# Machine-learning estimates

ML-r²SCAN+rVV10 run on F-43m AlSb(110) on I-42d ZnGeAs2(100) (remark: this method failed a lab check) finished: interface separation energy = 0.9 J m-2
ML-r²SCAN+rVV10 run on TiRu(100) (Pm3̄m) on top of Ta₂O₅(110) (C2/c) (remark: this method failed a lab check) finished: interface separation energy = 2.5 J m-2
ML-r²SCAN+rVV10 run on Pm-3m NdCd(111) on I-42d CuInS2(110) (remark: this method failed a lab check) finished: interface separation energy = 2.3 J m-2
ML-r²SCAN+rVV10 run on Ba₂HfS₄(001) (I4/mmm) on top of HfGeO₄(001) (I4₁/a), fit 2 (remark: this method failed a lab check) finished: interface separation energy = 0.7 J m-2
ML-r²SCAN+rVV10 run on YAg(110) (Pm3̄m) on top of HfC(100) (Fm3̄m) (remark: this method failed a lab check) finished: interface separation energy = 2.3 J m-2
ML-r²SCAN+rVV10 run on P213 RhSi(110) on Im-3m Cr(110) (remark: this method failed a lab check) finished: interface separation energy = 4.0 J m-2
ML-r²SCAN+rVV10 run on P6/mmm TaB2(0001) on C2/c Al2Ge2O7(100) (remark: this method failed a lab check) finished: interface separation energy = 2.7 J m-2
ML-r²SCAN+rVV10 run on P4/mmm TaRu(111) on Fm-3m TaN(100) (remark: this method failed a lab check) finished: interface separation energy = 3.8 J m-2